Estimates from a network trained on simulations for materials that may not exist:

BiAl3O6 (P-3c1)
functional: ML-r2SCAN+U and HSE06
static dielectric constant: 21.4

PrAsO2S (C2/m)
functional: ML-r2SCAN+D4
static dielectric constant: 15.0

KGaTi2O6 (Cm)
functional: ML-DFT-r2SCAN
static dielectric constant: 19.4

Al3Li4BTe6Se2 (C222_1)
functional: ML-HSEsol
static dielectric constant: 7.5

PaNaO3 (R3c)
functional: ML-r2SCANh
static dielectric constant: 18.8

Sm2HgS2O14Te2 (P-1)
functional: ML-r2SCAN and HSE06
static dielectric constant: 9.9

MgBaTe2 (Pnma)
functional: ML-DFT-r2SCAN
static dielectric constant: 16.7

SnAgSm3S7 (P6_3)
functional: ML-DFT-r2SCAN
static dielectric constant: 16.0

FeBa3SbO7 (P1)
functional: ML-r2SCAN+U and HSE06
static dielectric constant: 17.4

ZnBaP2O7 (C222)
functional: ML-DFT-r2SCAN
static dielectric constant: 7.9

InLa3K4O8 (R-3m)
functional: ML-DFT-r2SCAN
static dielectric constant: 19.2

SrTeO4 (P2_1/c)
functional: ML-DFT-HSE06
static dielectric constant: 10.6

Sr3Mo2O9 (R3)
functional: ML-r2SCAN+U
static dielectric constant: 19.8

HfScC2N5 (P-1)
functional: ML-DFT-r2SCAN
static dielectric constant: 16.3

AgAsTeO6 (P-31c)
functional: ML-DFT-r2SCAN
static dielectric constant: 8.9

AgScSeS (P3m1)
functional: ML-DFT-HSE06
static dielectric constant: 16.6

HfPO4 (I4_1md)
functional: ML-r2SCAN+U and HSE06
static dielectric constant: 12.6

PdLiO (I4/mmm)
functional: ML-DFT-r2SCAN
static dielectric constant: 13.3

Bi2Te2S (R-3m)
functional: ML-r2SCAN and r2SCAN+rVV10
static dielectric constant: 61.5

Tl2BaRb2GeCl12 (C2/m)
functional: ML-r2SCAN+rVV10 and HSE06
static dielectric constant: 8.5

MoNaSiO5 (C2/c)
functional: ML-r2SCAN+U, with HSE06's ε∞
static dielectric constant: 25.4

Be2AgBTe4 (I-42m)
functional: ML-r2SCAN and r2SCAN+rVV10
static dielectric constant: 9.3

Al6Sr2Ba2SeO12 (I-43m)
functional: ML-DFT-r2SCAN
static dielectric constant: 11.0

Mn5Sr6O15 (R32)
functional: ML-r2SCAN+U and HSE06
static dielectric constant: 17.6

ZrSrSeO5 (P1)
functional: ML-r2SCAN+U and HSE06
static dielectric constant: 13.9

SrAlBO3F2 (P6_3/m)
functional: ML-DFT-r2SCAN
static dielectric constant: 9.2

Y3LaSrGe3O13 (P6_3)
functional: ML-DFT-r2SCAN
static dielectric constant: 14.9

SnMgNaPS (P6_3mc)
functional: ML-r2SCAN and r2SCAN+rVV10
static dielectric constant: 12.5

AcPbI4Br (P63)
functional: ML-r2SCAN and r2SCAN+rVV10
static dielectric constant: 13.6

CaSiO3 (P21/m)
functional: ML-DFT-r2SCAN
static dielectric constant: 7.5

ordered ScAl0.25Ga0.75O3 (P1)
functional: ML-DFT-r2SCAN
static dielectric constant: 15.7

In7MnMg8F40 (C2)
functional: ML-DFT-r2SCAN
static dielectric constant: 6.7